README: all listed values are machine-learned estimates of what the stated method would give and should not be cited as calculations or measurements. Some random noise has been added.

Result for a substitutional C impurity at the La site neighboring a Ta interstitial (C_La–Ta_i) in hexagonal La2O3 (#164), surrogate HSE level, E_b (neutral pair from neutral constituents, energy cost of separating the pair): 4.4 eV.
Using surrogate HSE, we find that the E_bind (neutral pair from neutral constituents, energy released on pairing) for the fluorine–manganese complex (F_Si–Mnᵢ) in zinc-blende SiGe (F4̄3m, cubic, chemically ordered alloy) is 2.4 eV.
Checked the surrogate HSE binding energy of the complex for neutral pair from neutral constituents (positive if bound) for a complex of substitutional Hf and substitutional S (HfGe–SGe) in diamond-cubic germanium and got 2.22 eV.
The pair binding energy (neutral pair from neutral constituents, positive means attraction) obtained with surrogate HSE for the complex formed by substitutional Cu and substitutional O (CuSi–OSi) in diamond cubic Si is 1.54 eV.
If you need the dopant segregation energy for a substitutional germanium atom at an interface site in the Ni2Ge/Si(110) stack (remark: an idealized interface), surrogate r²SCAN gives -0.1 eV.
Method: surrogate HSE; property: neutral-state binding energy; structure: bromine on the Se sublattice next to the platinum-on-W substitution in 1L WSe2; value: 2.9 eV.
